Surrogate-model predictions for possibly hypothetical materials (not calculations)

We ran ML-DFT-r2SCAN on Pd2Zn5 in I4/mmm and found that its bulk modulus is 129 GPa.
We ran ML-DFT-r2SCAN on orthorhombic In1 Mo1 Nb2 O6 in Amm2, no. 38 and found that its bulk modulus is 75 GPa.
When BaCa2Mn2GeO10 in Pnma is calculated with ML-r2SCAN+U, the bulk modulus is 77 GPa.
When amorphous Sn11As83Se6 is calculated with ML-r2SCAN+rVV10 (remark: a learned potential made the glass), the energy of formation from the elements is 0.07 eV/atom.